Estimates, from a fitted model

# ML-estimated Debye θ [kelvins]; ML-estimated thermal conductivity [W/m·K]; ML-estimated atomic volume [Å³/atom]; ML-estimated modulus of compression [gigapascals]
CePt₃B₀.₂₉Si₀.₇₁ | 229 9.1 17.20 148
NbCo₄AsO | 380 5.7 12.03 197
Ce2InLu | 157 4.87 30.2 43.6
EuCo₁.₈₆As₁.₉₄Sb₀.₀₆ | 253 9.6 17.54 48.9
LaCo₄Sb₁₂ | 305 3.67 22.6 92
GdPd₂As₂ | 243 17.0 18.09 104
CsHoSe2 | 204 1.64 31.8 39.5
AgZn2InS4 | 266 2.19 21.9 63
Mg₂NiAu | 268 83 15.83 94
AsMnBr | 214 2.40 23.5 25.9
BiPd2Sn | 171 19.2 19.94 99
N₀.₇₅P₀.₂₅ | 489 21.0 12.04 36.6
MgTi4Mn0.04Fe0.96O10 | 618 2.95 11.20 169
SrSn₃ | 196 12.7 28.2 40.4
SrCoSi3 | 439 21.0 17.06 90
Pb₀.₅₈Sn₀.₄₂Se₀.₇Te₀.₃ | 186 0.84 29.5 46.9
Lu₀.₉₉Gd₀.₀₁ (P6₃/mmc, hexagonal) | 182 12.9 29.6 47.7
La4GeAsSe2 | 253 7.0 29.2 65
ScRh₂ | 347 22.0 16.02 180
Te₄H₂PdPb₆O₂₀ | 243 1.23 14.06 69
Ta₃Ge | 257 11.6 17.09 200
Mg₅.₃₂Ni₁₆Si₇.₆₈ | 445 19.6 12.43 156
In₂Ru | 315 4.33 18.75 127
Hg₃PBrO₄ | 181 1.10 16.96 58